Machine-learning estimates for possibly hypothetical materials (not calculations):

When a film of zinc selenide (110) (F-43m) on calcium hydride chloride (001) (P4/nmm), fit 2 is calculated with ML-r²SCAN+rVV10 with HSE06 band edges, the valence offset (film less substrate) is 1.18 eV. When a film of Zr3GeO8(001) (I-42m) on titanium dioxide (101) (I4_1/amd) is calculated with ML-r²SCAN+rVV10 with HSE06 band edges, the valence offset (film less substrate) is -0.30 eV. We ran ML-r²SCAN+rVV10 with HSE06 band edges on P-43n Ag3PO4(100) on Pnma CaSnO3(010), fit 2 and found that its valence offset (film less substrate) is 0.98 eV. We ran ML-r²SCAN+rVV10 with HSE06 band edges on a film of thulium oxyiodide (001) (P4/nmm) on copper indium sulfide (110) (I-42d) (remark: 4f levels left out) and found that its valence offset (film less substrate) is -0.99 eV. When a film of lutetium tantalate (010) (P2/c) on barium metasilicate (001) (P2_12_12_1) is calculated with ML-r²SCAN+rVV10 with HSE06 band edges, the valence offset (film less substrate) is -0.27 eV. When Fd-3m Mg2GeO4(110) on P63/mmc Al5C3N(0001) is calculated with ML-r²SCAN+rVV10 with HSE06 band edges, the valence offset (film less substrate) is -3.23 eV. When a film of tin monosulfide (100) (Pnma) on BaMg2P2(0001) (P-3m1), fit 3 is calculated with ML-r²SCAN+rVV10 with HSE06 band edges, the valence offset (film less substrate) is 0.10 eV. When a film of PrSF(001) (P4/nmm) on zinc diarsenide (100) (P2_1/c) is calculated with ML-r²SCAN+rVV10 with HSE06 band edges (remark: 4f levels left out), the valence offset (film less substrate) is -2.14 eV.